Q: What does ML-r2SCAN+rVV10 with HSE06 band edges give for monolayer ZrS2 on a Ta2Se electrode (remark: this method failed a lab check)?
A: The ΦBn is 0.26 eV.

Q: What does ML-r2SCAN+rVV10 with HSE06 band edges give for monolayer SnS2 on a Cu(100) electrode (remark: this method failed a lab check)?
A: The ΦBn is 0.47 eV.